According to ML-r2SCAN+rVV10 with HSE06 band edges, the orthorhombic CaPtO3(110)/orthorhombic YBO3(100) interface has a VBM of CaPtO3 relative to YBO3 of 1.59 eV.

At the ML-r2SCAN+rVV10 with HSE06 band edges level, the rhombohedral CaCN2(11-20)/cubic MgS(100) interface shows a VBM of CaCN2 relative to MgS of -0.62 eV.

At the ML-r2SCAN+rVV10 with HSE06 band edges level, the rhombohedral BaSnF6(01-12)/orthorhombic BaTiO3(010) interface, fit 3 shows a VBM of BaSnF6 relative to BaTiO3 of -3.66 eV.

According to ML-r2SCAN+rVV10 with HSE06 band edges, Fm-3m K2S(110) on I-42d SiO2(110), fit 2 has a VBM of K2S relative to SiO2 of 4.08 eV.

According to ML-r2SCAN+rVV10 with HSE06 band edges, Fm-3m ThO2(111) on R3m InSe(0001) has a VBM of ThO2 relative to InSe of -1.05 eV.

At the ML-r2SCAN+rVV10 with HSE06 band edges level, F-43m CdTe(110) on C2/c Y2MoO6(010) shows a VBM of CdTe relative to Y2MoO6 of 2.27 eV.

According to ML-r2SCAN+rVV10 with HSE06 band edges, the tetragonal La2O2Te(103)/rhombohedral Bi2Se3(0001) interface has a VBM of La2O2Te relative to Bi2Se3 of 0.95 eV.

At the ML-r2SCAN+rVV10 with HSE06 band edges level, the trigonal MgO2H2(0001)/cubic BaSnO3(100) interface shows a VBM of MgO2H2 relative to BaSnO3 of -1.10 eV.

At the ML-r2SCAN+rVV10 with HSE06 band edges level, the tetragonal AgLaOS(001)/monoclinic Al2O3(100) interface shows a VBM of AgLaOS relative to Al2O3 of 3.56 eV.

According to ML-r2SCAN+rVV10 with HSE06 band edges, P42/nmc ZrO2(100) on I41/amd ZrSiO4(110) has a VBM of ZrO2 relative to ZrSiO4 of 0.57 eV.

At the ML-r2SCAN+rVV10 with HSE06 band edges level, Fm-3m NaH(100) on Pnma Ca2Si(100) shows a VBM of NaH relative to Ca2Si of -3.14 eV.

According to ML-r2SCAN+rVV10 with HSE06 band edges, the triclinic Ca2V2O7(001)/cubic Ge(110) interface, fit 2 has a VBM of Ca2V2O7 relative to Ge of -4.11 eV.

According to ML-r2SCAN+rVV10 with HSE06 band edges, the orthorhombic KAuO2(010)/cubic PbTiO3(110) interface has a VBM of KAuO2 relative to PbTiO3 of 0.58 eV.

According to ML-r2SCAN+rVV10 with HSE06 band edges, the cubic RbBr(100)/cubic ThO2(111) interface has a VBM of RbBr relative to ThO2 of -0.09 eV.

According to ML-r2SCAN+rVV10 with HSE06 band edges, the cubic KBr(110)/TiO2(110) [P4_2/mnm] interface, fit 2 has a VBM of KBr relative to TiO2 of 0.53 eV.

At the ML-r2SCAN+rVV10 with HSE06 band edges level, the orthorhombic GeSe(100)/cubic LiI(100) interface shows a VBM of GeSe relative to LiI of 1.27 eV.

At the ML-r2SCAN+rVV10 with HSE06 band edges level, the orthorhombic FeP2(101)/cubic RuS2(100) interface shows a VBM of FeP2 relative to RuS2 of 0.62 eV.

According to ML-r2SCAN+rVV10 with HSE06 band edges, the tetragonal WO3(001)/rhombohedral CaSnO3(01-12) interface, fit 4 has a VBM of WO3 relative to CaSnO3 of -0.78 eV.

At the ML-r2SCAN+rVV10 with HSE06 band edges level, the orthorhombic KAuO2(001)/cubic La2Hf2O7(110) interface shows a VBM of KAuO2 relative to La2Hf2O7 of 1.60 eV.

At the ML-r2SCAN+rVV10 with HSE06 band edges level, the cubic C(110)/hexagonal CaP(10-10) interface shows a VBM of C relative to CaP of -0.74 eV.

According to ML-r2SCAN+rVV10 with HSE06 band edges, F-43m BP(110) on R3m MoS2(0001) has a VBM of BP relative to MoS2 of -0.34 eV.

At the ML-r2SCAN+rVV10 with HSE06 band edges level, R-3 BaSnF6(10-10) on P-3m1 SrMg2N2(10-11) shows a VBM of BaSnF6 relative to SrMg2N2 of -6.34 eV.

According to ML-r2SCAN+rVV10 with HSE06 band edges, the tetragonal BaS3(100)/SiC(110) [F-43m] interface has a VBM of BaS3 relative to SiC of 0.58 eV.

According to ML-r2SCAN+rVV10 with HSE06 band edges, the rhombohedral RbHoO2(10-11)/rhombohedral CdCN2(01-12) interface (remark: 4f levels left out) has a VBM of RbHoO2 relative to CdCN2 of -0.77 eV.